ML-HSE06 on a learned potential's paths gives barium vacancy migration in BaYO3 (Cm) (ion charge: 2, path: the easiest) a diffusion barrier of 1.62 eV. ML-r2SCAN gives the (110) Y3Au3Sb4 surface (I-43d) (from the bulk band edges) an ionisation energy of 5.02 eV. ML-r2SCAN+rVV10 with HSE06 band edges gives SrO(100)/rhombohedral GeTe(11-20), fit 2 a valence band offset ΔEv (positive if lower in GeTe) of -1.77 eV. ML-HSE06 gives CdGa2FeO6 (Pbcn) an optical dielectric constant of 5.16.